AlTe$_{2}$O$_{7}$ (space group P2$_{1}$2$_{1}$2$_{1}$) | ML-r2SCAN | compression modulus 86 GPa
Hf$_{6}$RuPb$_{2}$ (space group P$\bar{6}$2m) | ML-r2SCAN | compression modulus 119 GPa
Nb$_{12}$FeB$_{4}$WC$_{13}$ (space group R$\bar{3}$) | ML-LDA | compression modulus 326 GPa
SrCd$_{2}$As$_{2}$ (space group Pnma) | ML-r2SCAN+rVV10 | compression modulus 52 GPa
Ni$_{4}$Co$_{3}$Ge (space group P4/mmm) | ML-r2SCAN | compression modulus 206 GPa
YAgIn (space group P$\bar{6}$2m) | ML-r2SCAN | compression modulus 77 GPa
TiPt$_{5}$Sn$_{2}$ (space group I422) | ML-r2SCAN | compression modulus 189 GPa
CoPtSe$_{4}$ (space group P2/m) | ML-r2SCAN+rVV10 | compression modulus 60 GPa